Learned estimates of DFT results for materials that may not exist.

ML-DFT-r2SCAN run on monoclinic GaAu6Sb2(310) surface (C2/m) finished: E_vac − EF = 4.7 eV
ML-DFT-r2SCAN run on orthorhombic RuCa4(001) surface (Ibam) finished: E_vac − EF = 2.7 eV
ML-r²SCAN+rVV10 run on tetragonal IrNdI(001) surface (P4/nmm) finished: E_vac − EF = 4.2 eV
ML-DFT-r2SCAN run on hexagonal Ni3Co(10-12) surface (P6/mmm) finished: E_vac − EF = 4.7 eV